README: all listed values are machine-learned estimates of what the stated method would give and should not be cited as calculations or measurements. Some random noise has been added.

Based on estimated r2SCAN, the relaxed film-substrate work of separation for Cu(111) on rock salt-type ZrC(001) with Cl at an areal density of 12.1 nm^-2 between them (remark: not checked against measurements) is estimated at 1.7 J/m2.
When the Li_i defect attached to the vacancy-dopant cluster C4V in silicon (remark: all defects neutral) is treated with estimated HSE06, the binding energy of the added interstitial is about 2.9 eV.
Estimated HSE06 | the 1NN complex of an extra F atom between lattice sites with the Ni interstitial in rock-salt MgO | pairing energy (isolated neutral defects minus neutral pair, positive if bound) | 4.9 eV
Turning to interstitial Cu next to an interstitial Cr atom in SiGe (F-43m), the estimated HSE06 pair binding strength (energy by which the neutral pair lies below its separate neutral constituents) amounts to about 0.5 eV.
Estimated r2SCAN interface segregation energy for the Li interstitial in the interfacial region of K/Si(001) (remark: an idealized interface): -0.5 eV.
Next is the Be-on-Ge substitution adjacent to Mn occupying one Si site in SiGe, ordered as zinc blende (the real alloy is random), where estimated HSE06 puts the pair stabilization energy (energy saved by combining two neutral defects into a neutral complex) at about 0.45 eV.
